Estimates for ideal, clean interfaces

| Compound | Functional | Remark | Interface separation energy [J/m2] |
|---|---|---|---|
| BaF2(110) (Fm-3m)/BaO2(001) (I4/mmm) | ML-predicted r²SCAN+rVV10 | - | 0.4 |
| Nb2GaC(0001) (P6_3/mmc)/MgBr2(0001) (P-3m1) | ML-predicted r²SCAN+rVV10 | this method failed a lab check: work of separation | 0.3 |